Read every value below as a machine-learned estimate of what the stated method would give, not as a calculation or measurement. Some random noise has been added.

For a system consisting of the Zn-on-Si substitution where VSi2 (CrSi2 type) meets Si(110) (remark: an idealized interface), the surrogate r²SCAN bulk-to-interface segregation energy is about -1.5 eV.
Next is substitutional In on the Ge site at the PtPb4/Ge(111) interface (remark: an idealized interface), where surrogate r²SCAN puts the energy of segregation (dopant at the optimal interface site minus dopant in the semiconductor) at -0.90 eV.
For Sc at an interstitial site where AuCu meets SiGe(110) (remark: an idealized interface), surrogate r²SCAN gives the segregation energy (dopant energy at the best interface site minus that inside the semiconductor) as -2.6 eV.
Based on surrogate r²SCAN, the interface segregation energy for Al on the Si sublattice at the interface that Si(111) forms with WNi4 (remark: an idealized interface) is estimated at -1.3 eV.
Surrogate r²SCAN puts the segregation energy (best interface site versus semiconductor bulk, negative values favour pile-up) for one Al atom in place of a host Si atom at an interface site in the Ir/Si(001) stack (remark: an idealized interface) at -2.00 eV.
The interface segregation energy obtained with surrogate r²SCAN for an interface between LaRh3 (relaxed from COD 1539391) and Ge(001) containing an interstitial F atom (remark: an idealized interface) is about -2.3 eV.
Applied to N substituting for Ge at the plane of contact between Y and Ge(111) (remark: an idealized interface), surrogate r²SCAN gives the interface segregation energy (lowest-energy interface site minus semiconductor bulk site) as about -4.4 eV.
Modelling S occupying one Si site at the interface of Mn5Ge3 (Mn5Si3 type) on SiGe(110) (remark: an idealized interface) with surrogate r²SCAN, one finds that the best-site segregation energy (interface minus semiconductor interior) is -2.9 eV.
The short answer is that the surrogate r²SCAN dopant segregation energy (positive if the dopant prefers the semiconductor interior to every interface site) for As on the Si sublattice at the interface of amorphous ErLaO3 on Si(001) (remark: an idealized interface; a learned potential made the glass) is -0.5 eV.
System: an interface between Yb and SiGe(110) containing an interstitial vanadium atom (remark: an idealized interface); functional: surrogate r²SCAN; dopant segregation energy: about -1.45 eV.
The interface segregation energy (lowest-energy interface site minus semiconductor bulk site) obtained with surrogate r²SCAN for substitutional P on the Si site sitting between the Os (hcp) film and the Si(110) surface (remark: an idealized interface) is -0.3 eV.
Evaluating the interfacial dopant segregation energy for the S_i defect sitting between the La film and the Si(110) surface (remark: an idealized interface) with surrogate r²SCAN gives -4.6 eV.
Applied to the ZrMo2 (relaxed from COD 1522745)/Si(111) heterointerface hosting interstitial N (remark: an idealized interface), surrogate r²SCAN gives the segregation energy (minimum dopant energy over interface sites minus its energy within the semiconductor) as about -2.5 eV.
The surrogate r²SCAN value of the segregation energy (energy change on moving the dopant from inside the semiconductor to its most stable interface site) for the Ag_i defect sitting between the amorphous Y0.9Hf0.1O1.55 film and the SiGe3(001) surface (remark: an idealized interface; a learned potential made the glass) is -1.8 eV.
For In occupying one Si site at the Si(111) face beneath a layer of Ca2N (remark: an idealized interface), we find the surrogate r²SCAN interface segregation energy (referenced to the dopant inside the semiconductor, negative if the best interface site attracts it) to be about -0.72 eV.
In the surrogate r²SCAN description of P on the Si sublattice at an interface site in the Hf2Pd/Si(001) stack (remark: an idealized interface), the segregation energy per dopant atom is about -1.19 eV.
For the dopant segregation energy (best interface site relative to the semiconductor interior, negative if the interface is preferred) for a substitutional B atom located at the Si(001)/amorphous SixGe1−xO2 (x = 0.7) boundary (remark: an idealized interface; a learned potential made the glass), the surrogate r²SCAN value is -1.1 eV.
